Surrogate-model predictions.

When Mn6AlSn in R-3 is calculated with ML-DFT-r2SCAN, the estimated bandgap energy is 0.00 eV.
When Zn2MnTaO6 in P21/m is calculated with ML-r2SCAN+U, the estimated bandgap energy is 1.26 eV.
When Sc3AuON in P-3m1 is calculated with ML-DFT-r2SCAN, the estimated bandgap energy is 0.00 eV.
We ran ML-DFT-r2SCAN on Ti10In9Ge10 in P21 and found that its estimated bandgap energy is 0.00 eV.
When InNi8B2IrPt3 in I4/m is calculated with ML-DFT-r2SCAN, the estimated bandgap energy is 0.00 eV.
We ran ML-DFT-r2SCAN on YInZn in P-62m and found that its estimated bandgap energy is 0.00 eV.
When Ti4MoMg in C2/m is calculated with ML-DFT-r2SCAN, the estimated bandgap energy is 0.00 eV.
When Sr2Zn3Ge2S7 in Pna21 is calculated with ML-TASK, the estimated bandgap energy is 3.10 eV.